Calculated results with some random noise added

We ran approximate HSE on Ta on Hf's site next to Zr on Hf's site in HfO2 (space group Pca21) (remark: some electrons of Ta_Hf–Zr_Hf(-5) may be the host's own; Ta_Hf–Zr_Hf(-5) may not be converged; some electrons of Ta_Hf(-4) may be the host's own) and found that its binding energy Eb (positive if bound) for Ta_{Hf}⁴⁻ + Zr_{Hf}⁻ ⇌ (Ta_{Hf}-Zr_{Hf})⁵⁻ is 0.03 eV.
We ran approximate HSE on the Ti–O complex (Ti_{Zr}–O_{i}) in monoclinic zirconium oxide (space group P21/c, No. 14) (remark: the host may rearrange around Ti_Zr–O_i(-3)) and found that its binding energy Eb (positive if bound) for Ti_{Zr}⁻ + O_{i}²⁻ ⇌ (Ti_{Zr}-O_{i})³⁻ is -0.08 eV.